Estimated by a model fitted to DFT

Within ML-r2SCAN+rVV10, a film of MoSi$_{2}$(110) [I4/mmm] on AlP(111)A [F$\bar{4}$3m] (remark: this method failed a lab check: work of separation) is found to have a work of separation of 1.65 J/m².
a film of FePt(001) [P4/mmm] on LaScO$_{3}$(100) [Pnma] was studied in ML-r2SCAN+rVV10 (remark: this method failed a lab check: work of separation), where its work of separation equals 1.9 J/m².
Within ML-r2SCAN+rVV10, a film of ZrO$_{2}$(110) [Fm$\bar{3}$m] on TiO$_{2}$(110) [P4$_{2}$/mnm] is found to have a work of separation of 1.35 J/m².
Within ML-r2SCAN+rVV10, a film of NiSi$_{2}$(110) [Fm$\bar{3}$m] on K(100) [Im$\bar{3}$m] is found to have a work of separation of 1.12 J/m².
Within ML-r2SCAN+rVV10, a film of RhSi(111) [P2$_{1}$3] on CaF$_{2}$(111) [Fm$\bar{3}$m] (remark: this method failed a lab check: work of separation) is found to have a work of separation of 0.79 J/m².
Within ML-r2SCAN+rVV10, a film of ZrNi$_{3}$(0001) [P6$_{3}$/mmc] on LaRu$_{2}$(111) [Fd$\bar{3}$m] is found to have a work of separation of 3.44 J/m².
Within ML-r2SCAN+rVV10, a film of LiCl(100) [Fm$\bar{3}$m] on NdOBr(001) [P4/nmm] is found to have a work of separation of 0.18 J/m².
a film of Ti$_{2}$O(0001) [P$\bar{3}$m1] on Yb(110) [Fm$\bar{3}$m] was studied in ML-r2SCAN+rVV10, where its work of separation equals 2.38 J/m².
Within ML-r2SCAN+rVV10, a film of PrPt$_{2}$(110) [Fd$\bar{3}$m] on ZnSiAs$_{2}$(110) [I$\bar{4}$2d] (remark: this method failed a lab check: work of separation) is found to have a work of separation of 2.05 J/m².
the Zn(0001)/YB$_{6}$(111) (calcium hexaboride structure) interface was studied in ML-r2SCAN+rVV10 (remark: this method has passed no lab check, and failed one on pairs that react), where its work of separation equals 1 J/m².
a film of FePt(100) [P4/mmm] on Sc$_{2}$Si$_{2}$O$_{7}$(110) [C2/m] was studied in ML-r2SCAN+rVV10 (remark: this method failed a lab check: work of separation), where its work of separation equals 1.02 J/m².
a film of TmMg(110) [Pm$\bar{3}$m] on Sr$_{3}$SiO(100) [Pnma] was studied in ML-r2SCAN+rVV10 (remark: this method failed a lab check: work of separation), where its work of separation equals 1.14 J/m².